Surrogate-model predictions

surrogate HSE06 run on rutile GeO2, nearest-neighbor pair of an extra, interstitial hydrogen atom and interstitial copper finished: fixed-charge binding energy (q = +2) = -0.03 eV
ML-HSE06 run on rutile TiO2, Cu_Ti substitution next to zinc in place of one titanium atom finished: E_B (neutral) = 0.6 eV
estimated HSE06 run on CuAu-I ordered InGaAs2 (P-4m2), complex of a Cl atom occupying an As site and a F atom at an interstitial site, an ordered alloy finished: complex binding energy with E_F at mid-gap = 1.06 eV
ML-estimated HSE06 run on wurtzite GaN (P63mc), Mn_Ga-Ti_Ga complex finished: neutral complex dissociation energy = 1.92 eV
ML-estimated HSE06 run on SiGe, ordered as zinc blende (the real alloy is random), Cr interstitial beside a B atom occupying a Ge site finished: binding energy for E_F pinned at the conduction band's bottom = 0.24 eV
ML-HSE06 run on polar orthorhombic HfO2, complex of substitutional B on the Hf sublattice and Si replacing a Hf atom finished: binding energy associated with B_Hf(0) + Si_Hf(0) → B_Hf–Si_Hf(0) = 0.98 eV
surrogate HSE06 run on silicon, Zn atom occupying a Si site next to a K atom at an interstitial site finished: binding energy (Fermi level at the conduction band's bottom) = 1.08 eV
ML-HSE06 run on 4H-SiC, Cl_i-N_i pair finished: complex binding energy, Cl_i(+1) + N_i(+1) → Cl_i–N_i(+2) = 0.96 eV
ML-estimated HSE06 run on α-Al2O3, Na on Al's site next to Sc on Al's site finished: binding energy with pair and constituents neutral = 0.48 eV
surrogate HSE06 run on wurtzite ZnO, one Mg atom in place of a host Zn atom directly beside Cl on the O sublattice finished: binding energy with pair and constituents neutral = -0.11 eV
estimated HSE06 run on CaF2 (Fm-3m), Sn on Ca's site next to interstitial F finished: binding energy (positive if they attract) (Sn_Ca(-2) + F_i(-1) → Sn_Ca–F_i(-3)) = -0.61 eV
ML-HSE06 run on zinc-blende InP (F-43m), nearest-neighbour configuration of substitutional Si on the In site and substitutional Ga on the P site finished: binding energy of the complex formed via Ga_P(0) + Si_In(+1) → Ga_P–Si_In(+1) = 0.57 eV
estimated HSE06 run on HfZrO4 (Pc), extra F atom between lattice sites adjacent to interstitial H, an ordered alloy finished: binding energy (positive if they attract) (F_i(-1) + H_i(+1) → F_i–H_i(0)) = 0.51 eV
ML-estimated HSE06 run on GaAs, arsenic-site nitrogen neighboring vanadium at an interstitial site finished: E_bind (energy cost of separating the pair) for neutral defects = 0.5 eV
ML-estimated HSE06 run on w-AlN, Mg occupying one Al site and Na occupying one Al site on neighbouring sites finished: binding energy (positive if they attract) (Mg_Al(-1) + Na_Al(-2) → Mg_Al–Na_Al(-3)) = -1.12 eV
ML-estimated HSE06 run on 2H-MoS2 (P63/mmc), single As atom replacing Mo and O occupying one S site side by side finished: binding energy evaluated at the valence band's top = 0.12 eV
ML-estimated HSE06 run on bixbyite In2O3, B_In-Be_i pair finished: binding energy for B_In(0) + Be_i(+2) → B_In–Be_i(+2) = 1.11 eV
surrogate HSE06 run on tetragonal SrTiO3 (I4/mcm), complex of Ca at a Sr site and P replacing an O atom finished: stabilization energy of the pair in Ca_Sr(0) + P_O(+1) → Ca_Sr–P_O(+1) = 0.13 eV
surrogate HSE06 run on InGaZnO4 (P2/m), calcium at a zinc site paired with a V_In vacancy, an ordered alloy finished: binding energy of the pair in charge state -2 = 0.27 eV
ML-HSE06 run on β-Si3N4, C_N-Ga_Si pair finished: pair binding energy at total charge 0 = 0.89 eV
ML-predicted HSE06 run on wurtzite BeO, N interstitial beside As replacing an O atom finished: fixed-charge binding energy for As_O(+1) + N_i(+1) → As_O–N_i(+2) = 2.11 eV
surrogate HSE06 run on cubic Y2O3, La on Y's site next to a vacancy of Y finished: defect-pair binding energy for La_Y(0) + v_Y(+1) → La_Y–v_Y(+1) = 0.47 eV
surrogate HSE06 run on monoclinic ZrO2, substitutional beryllium on the zirconium sublattice next to an oxygen atom at an interstitial site finished: binding energy for Be_Zr(0) + O_i(0) → Be_Zr–O_i(0) = 1.8 eV
estimated HSE06 run on monoclinic Ga2O3, nearest-neighbour configuration of C substituting for Ga and P substituting for O finished: binding energy (positive if they attract) (C_Ga(+1) + P_O(+5) → C_Ga–P_O(+6)) = 0.94 eV